Surrogate-model predictions

compound  method  work per unit area to separate the interface into two free surfaces [J/m2]
Pm-3m VIr3(111) on Pm-3m HfIr3(111)  ML-r2SCAN+rVV10  6.33